Estimates from a network trained on simulations for real and hypothetical materials (not first-principles results)

ML-r2SCAN predicts that Y₂TiIr₂ [C2/c] has a N(EF) including spin-orbit coupling of 0.85 per eV per atom.

ML-r2SCAN gives IrGa₅ [P2₁/m] a N(EF) including spin-orbit coupling of 0.266 per eV per atom.

ML-r2SCAN predicts that Y₄Pt₂GeAs [Pm] has a N(EF) including spin-orbit coupling of 0.455 per eV per atom.

ML-r2SCAN predicts that HfPtZn [P-6m2] has a N(EF) including spin-orbit coupling of 0.596 per eV per atom.

ML-r2SCAN gives Ca₂Pt [C2/m] a N(EF) including spin-orbit coupling of 0.443 per eV per atom.

ML-r2SCAN predicts that Sr3In4Ag2Pd5Au8 [I-43m] has a N(EF) including spin-orbit coupling of 0.340 per eV per atom.

ML-r2SCAN+rVV10 gives K₃PdI₂ [Immm] a N(EF) including spin-orbit coupling of 0.166 per eV per atom.

ML-r2SCAN+rVV10 predicts that Y₄GePTe₂ [P2/m] has a N(EF) including spin-orbit coupling of 0.267 per eV per atom.

ML-r2SCAN predicts that Fe₄Zn₄Ir₅ [I4/m] has a N(EF) including spin-orbit coupling of 0.380 per eV per atom.

ML-r2SCAN predicts that TiPdIn [P-62m] has a N(EF) including spin-orbit coupling of 0.367 per eV per atom.

ML-r2SCAN gives BaRhIrGe₂ [I-4m2] a N(EF) including spin-orbit coupling of 0.227 per eV per atom.

ML-r2SCAN predicts that Pd₈Cu₂Ag [C2/m] has a N(EF) including spin-orbit coupling of 1.05 per eV per atom.

ML-r2SCAN gives Ba12InGa4PdRuAu [R3] a N(EF) including spin-orbit coupling of 0.68 per eV per atom.

ML-r2SCAN gives Pd₆Bi₂Zn [C2/m] a N(EF) including spin-orbit coupling of 0.414 per eV per atom.

ML-r2SCAN+rVV10 predicts that PtNiAs₂ [P6mm] has a N(EF) including spin-orbit coupling of 0.388 per eV per atom.

ML-r2SCAN+rVV10 predicts that Bi₃AsSe₂ [C2/c] has a N(EF) including spin-orbit coupling of 0.472 per eV per atom.